Surrogate-model predictions

| Compound | Method | Remark | Result |
|---|---|---|---|
| P4/mmm MnPt(001) on P63/mmc MnTe(10-10) | ML-predicted r²SCAN+rVV10 | this method failed a lab check: work of separation | work of interfacial separation 1.55 J/m2 |
| orthorhombic Nb<sub>5</sub>B<sub>6</sub>(010) covered by cubic BaMoO<sub>3</sub>(100) | ML-predicted r²SCAN+rVV10 | - | work of interfacial separation 3.52 J/m2 |
| C2/m CoGe(001) on Fddd TiSi2(111) | ML-predicted r²SCAN+rVV10 | - | work of interfacial separation 3.56 J/m2 |
| NiSi(111) with a Cr(110) overlayer | ML-predicted r²SCAN+rVV10 | this method has passed no lab check, and failed one on pairs that react | work of separation (WoS) 4.18 J/m2 |
| tetragonal Sr<sub>2</sub>TiO<sub>4</sub>(001) covered by cubic Laves phase NdMg<sub>2</sub>(100) | ML-predicted r²SCAN+rVV10 | this method failed a lab check: work of separation | work of interfacial separation 1.45 J/m2 |
| Mn5Si3-type Ti<sub>5</sub>Si<sub>3</sub>(10-10) covered by L12 ThRh<sub>3</sub>(110) | ML-predicted r²SCAN+rVV10 | - | work of interfacial separation 5.39 J/m2 |
| orthorhombic YSi(010) covered by hexagonal Ru(10-11) | ML-predicted r²SCAN+rVV10 | - | work of interfacial separation 3.15 J/m2 |
| rhombohedral RbYS<sub>2</sub>(0001) covered by body-centered cubic Li(100) | ML-predicted r²SCAN+rVV10 | this method failed a lab check: work of separation | work of interfacial separation 0.1 J/m2 |
| cubic YSe(100) covered by Pu2C3-type Y<sub>2</sub>C<sub>3</sub>(100) | ML-predicted r²SCAN+rVV10 | - | work of interfacial separation 1.34 J/m2 |
| InTaO<sub>4</sub>(010) with a Nb(110) overlayer | ML-predicted r²SCAN+rVV10 | this method failed a lab check: a work of adhesion's change between two substrates | work of separation (WoS) 2.71 J/m2 |
| trigonal Li<sub>2</sub>CeP<sub>2</sub>(0001) covered by orthorhombic Cs<sub>2</sub>Se<sub>3</sub>(110) | ML-predicted r²SCAN+rVV10 | - | work of interfacial separation 0.37 J/m2 |
| orthorhombic Sr<sub>2</sub>Ta<sub>2</sub>O<sub>7</sub>(010) covered by cubic ZnSe(110) | ML-predicted r²SCAN+rVV10 | - | work of interfacial separation 0.75 J/m2 |